Estimated by a model fitted to DFT

With estimated r²SCAN+rVV10, we obtain for I4/mmm In(101) on P4/mbm Hf3Ge2(110) a work of separation (WoS) of 2.27 J/m².

Calculations on trigonal Si3N4(10-10) covered by Ni3S2(01-12) with estimated r²SCAN+rVV10 (remark: this method failed a lab check: work of separation) yield a work of separation (WoS) of 2.47 J/m².